Calculated results with some random noise added

compound; symmetry; system; method; migration barrier (within the (0 0 1) plane) [eV]
ZnO; P63mc; C migration by the interstitial mechanism, wurtzite, charge +4; approximate r²SCAN; 1.85